Estimated by a model fitted to DFT

Compound; Space group; System; Theory; Result
2H-WSe2; -; complex formed by a B dopant on a W site and the Cl interstitial (B_W–Cl_i); surrogate HSE06; association energy (energy released on pairing) for Fermi level at the conduction band minimum 1.39 eV
cubic In2O3; -; complex formed by a Ca dopant on an In site and an O interstitial (Ca_In–O_i); ML-predicted HSE06; association energy (energy released on pairing) for neutral defects 1.51 eV
cubic CdTe; -; complex formed by a C dopant on a Te site and the Cl interstitial (C_Te–Cl_i); estimated HSE06; association energy (energy released on pairing) for C_Te^{0} + Cl_i^{+} → (C_Te–Cl_i)^{+} 0.93 eV
HfZrO4; Pc; complex formed by a P dopant on a Hf site and an O interstitial (P_Hf–O_i), compositionally ordered alloy; estimated HSE06; association energy (energy released on pairing) for neutral defects 2.5 eV